Estimates, from a fitted model

# ML-estimated band gap E_g [eV]; ML-estimated Debye characteristic temperature [K]
ErNbO4 (erbium niobium oxide), 4.95 432
Ba(NaSe)$_2$, 3.17 232
Sr$_3$Ga$_6$Sn$_3$Pt$_2$O$_{22}$, 2.84 349
Pb$_4$Sb$_3$S$_8$Br, 1.48 184
Ga(CuTe)$_3$, 0.84 221
KTlSn0.4Ge0.6Te3, 0.79 125
AgSbPbS4, 1.46 166
ScNb2NO5, 2.52 538
AgYSe$_2$, 1.86 215
Ag$_2$Cd$_2$O$_3$, 1.90 208
Sn$_{0.2}$Ge$_{0.8}$S (Pnma), 1.45 254
Cs$_2$SnICl$_5$, 3.15 124
AlCuGe$_{0.2}$Si$_{0.8}$Se$_4$, 2.38 270
Na$_3$Er$_3$As$_4$, 1.11 262
Mo0.89W0.11Te2, 0.84 198
Cd$_{0.99}$In$_{0.01}$S (P6$_3$mc), 2.46 215